According to ML-r²SCAN, tetragonal KNbGe2Se7 (P4bm) has a static dielectric constant of 11.7. According to ML-r2SCAN+rVV10, the (120) surface of Cs3UCu3H7Br6 (Amm2) (from the bulk band edges) has a valence band maximum below the vacuum level of 3.76 eV. According to ML-r2SCAN+U, monoclinic NiPu2O8 (C2/m) has an E_form of -2.03 eV per atom. At the ML-HSE level, a Pb vacancy defect in tetragonal Li2CaPbO4 (I-42m) (remark: further charges may be stable) shows a (+/0) donor level above the valence band of 1.93 eV. According to ML-r2SCAN+rVV10 with HSE06 band edges, Fm-3m Al(100) on Cmcm InVO4(001) (remark: this method failed a lab check) has an n-type Schottky barrier height of 0.76 eV. According to ML-r2SCAN+rVV10, orthorhombic Mg2SiO4(100) with an orthorhombic Ag3Sn(100) overlayer (remark: this method failed a lab check) has a work of separation of 0.75 J m⁻². At the ML-r²SCAN level, the orthorhombic NiMnFeO4(110) surface (Imma) shows a valence band maximum below the vacuum level of 4.83 eV. At the ML-r2SCAN+rVV10 with HSE06 band edges level, a S antisite on the Cd site in orthorhombic ordered CdS0.25Se0.75 (Pmm2) (remark: further charges may be stable) shows a (+/0) donor level above the valence band of 0.41 eV. According to ML-r²SCAN, the cubic CuCo5S8(110) surface (F-43m) has a surface formation energy of 0.99 J m⁻². At the ML-r2SCAN+rVV10 with HSE06 band edges level, TiN(001) in contact with ZnWO4(010) shows an n-type Schottky barrier height of 0.16 eV. At the ML-r2SCAN+rVV10 level, Cu3Au(111) in contact with Ta3N5(110) (remark: this method failed a lab check) shows a work of separation of 1.37 J m⁻². At the ML-HSE06 + SOC level, the Cd0.25Mg0.75Te/Cd0.8125Mg0.1875Se0.125Te0.875 heterojunction (substrate: CdSe0.3125Te0.6875(001)) (remark: this method failed a lab check) shows a conduction band offset ΔE_c (positive if lower in the first layer) of -0.69 eV.